Machine-learning estimates, not calculations

rutile TiO2 (space group P42/mnm), Sb on the Ti site beside a Nb_Ti substitution
functional: ML-estimated HSE06
fixed-charge binding energy for Nb_Ti(+1) + Sb_Ti(+1) → Nb_Ti–Sb_Ti(+2): -0.06 eV

wurtzite AlN, Sn on the Al site beside P on the Al site
functional: estimated HSE06
remark: shallow levels aren't counted
location of ε(-1/-3) above the valence band edge: 5.28 eV

baddeleyite-type HfO2, P on Hf's site next to Sn on Hf's site
functional: ML-HSE06
complex binding energy for total charge -1: 0.27 eV

GaSb, Ni_Ga with a neighbouring V_Ga with charge -2, zinc-blende
functional: surrogate r2SCAN
hopping barrier for long-range diffusion: 1.62 eV

θ-Al2O3, Cl at a site normally held by O directly beside B at a site normally held by Al
functional: ML-predicted HSE06
stabilization energy of the pair in B_Al(0) + Cl_O(+1) → B_Al–Cl_O(+1): 1.08 eV

zinc-blende InP, Al_int carrying total charge +1
functional: ML-predicted r2SCAN
migration barrier: 1.23 eV

wurtzite GaN (space group P63mc), Cl_N substitutional defect in the first coordination shell of Ge on the Ga sublattice
functional: ML-HSE06
remark: shallow levels aren't counted
thermodynamic +3/+1 level above the valence band: 2.09 eV

rutile GeO2 (space group P42/mnm), 1NN complex of the Sn_Ge substitutional defect with the Co interstitial
functional: estimated HSE06
remark: shallow levels aren't counted
+2/+1 thermodynamic level below the CBM: 1.46 eV

β-Ga2O3 (space group C2/m), single Ga interstitial immediately neighbouring substitutional Sn on the Ga site
functional: ML-estimated HSE06
remark: shallow levels aren't counted
(+4/+2) level measured from the valence band maximum: 3.1 eV

cubic BAs, nearest-neighbor pair of substitutional K on the B sublattice and a Be atom occupying a B site
functional: surrogate HSE06
remark: shallow levels aren't counted
+1/0 level relative to the VBM: 0.03 eV

ceria (CeO2) (space group Fm-3m), nearest-neighbour configuration of a single Fe atom replacing Ce and the P_O substitutional defect
functional: ML-predicted HSE06
binding energy when E_F lies at mid-gap: 2.87 eV

silicon, Si vacancy paired with a Ni atom at an interstitial site
functional: ML-estimated HSE06
binding energy for all-neutral constituents: 1.33 eV